Estimates for ideal, clean interfaces

Pm-3m MgPd(110) on Pm-3n Nb3Au(110); ML-estimated r2SCAN+rVV10; work of separation W_sep: 3.2 J/m²
Sn-terminated Zr2SnC (0001) (211 MAX type)–Sb (0001) interface; ML-estimated r2SCAN+rVV10 (remark: this method has passed no lab check, and failed one on pairs that react); work of separation W_sep: 0.8 J/m²